Working with Cu10I7O16Se4Sr2? Remember its ML-estimated volume per atom is 18.71 Å³.
Panel (b): Br6Mo3Se7Te, room-temperature ML-estimated atomic volume 28.5 Å³.
yeah Ge5Rh7Zr4 has an ML-estimated mean atomic volume of 15.91 Å³
BiRu — ML-estimated atomic volume: 22.1 Å³ per atom
Actually the ML-estimated volume per atom of O9Sn3SrZr is 11.79 Å³.
"Ga0.9Fe0.1N (F-43m)","ML-estimated atomic volume","10.8 Å³"
Recall: the ML-estimated atomic volume of CsDyO2 is 18.36 Å³/atom.
We take the ML-estimated volume per atom of Fe2Ag18C10F4O15 to be 14.93 Å³.
Exercise 4. Use the fact that the ML-estimated volume per atom of B2F3O6Sc3 is 11.1 Å³/atom.
Room-temperature ML-estimated volume per atom of ClRhS: 18.78 Å³
We study Na2SrMgI2O8, whose ML-estimated average volume per atom is 15.8 Å³.
The ML-estimated volume per atom of As2Tb has a value of 22.0 Å³.
Recall that the ML-estimated volume per atom of GeSe0.99S0.01 is 23.0 Å³.
The ML-estimated atomic volume of F9K3V2 is 14.76 Å³.
-- ML-estimated average atomic volume of H16PdC4S4N8Br2 is 12.05 Å³
Cmcm RbEr2Cu3Co5 features an ML-estimated average atomic volume of 16.7 Å^3.